Estimates, from a fitted model

Columns: ML-estimated forbidden gap [electron-volts]; ML-estimated highest optical mode frequency [cm⁻¹]
CsCd<sub>4</sub>Al<sub>0.3</sub>Ga<sub>4.7</sub>S<sub>12</sub> = 3.13, 430
Al2FeNiS5 = 1.20, 478
NaEuH<sub>3</sub> (Pm-3m, No. 221) = 1.79, 965
BaLu2NiS5 = 1.25, 384
ordered TlTe<sub>0.5</sub>Se<sub>1.5</sub> = 1.13, 211
BaCoLa2O5 = 2.17, 692
Al<sub>2</sub>Si<sub>2</sub>O<sub>7</sub> = 8.30, 1156
YbV<sub>1.9</sub>As<sub>0.1</sub>BiO<sub>8</sub> = 2.77, 946
RhLiS<sub>2</sub> = 1.09, 374
NbCu<sub>3</sub>Se<sub>3.8</sub>S<sub>0.2</sub> = 2.17, 351
ZnNdCsO<sub>3</sub> = 4.23, 626
InSiAgS4 = 2.89, 531
CsS2B = 3.76, 1070
CuGa0.6In0.4S2 = 1.95, 366
CdCr<sub>2</sub>Se<sub>3.8</sub>S<sub>0.2</sub> = 1.27, 315
Ti0.99V0.01O2 = 3.18, 820
As3Ba3ClO10 = 4.87, 911
TlBi<sub>0.6</sub>Cr<sub>0.4</sub>Se<sub>2</sub> = 0.23, 200
Ga<sub>4</sub>La<sub>3</sub>B<sub>3</sub>Te<sub>6</sub>Se<sub>9</sub> = 1.63, 690
Ir<sub>6</sub>Al<sub>32</sub>S<sub>21</sub> = 1.83, 451
Fe<sub>3</sub>Gd<sub>3</sub>LaP<sub>3</sub>S<sub>18</sub> = 1.83, 554
MoK<sub>3</sub>NO<sub>3</sub> = 3.62, 1079
Li<sub>3</sub>SBr = 4.86, 375
P<sub>2</sub>SiO<sub>5</sub> (I4/mcm, No. 140) = 6.02, 1253
Ga<sub>5</sub>Ba<sub>15</sub>S<sub>3</sub>N<sub>13</sub> = 1.36, 674
Ga<sub>5</sub>C<sub>2.85</sub>Ta<sub>0.15</sub>N = 1.44, 911
Ag<sub>3</sub>Tl<sub>3</sub>Y<sub>3</sub>KSe<sub>8</sub> = 1.58, 201
CdS<sub>0.92</sub>Se<sub>0.08</sub> = 2.30, 298
Cu<sub>0.28</sub>Tl<sub>0.72</sub>GaO<sub>2</sub> (Pna2<sub>1</sub>, No. 33) = 2.36, 790
Al2TlCl8 = 4.04, 524
O<sub>3</sub>YYb = 4.48, 628
BiAlBe<sub>2</sub>Te<sub>5</sub> = 0.90, 532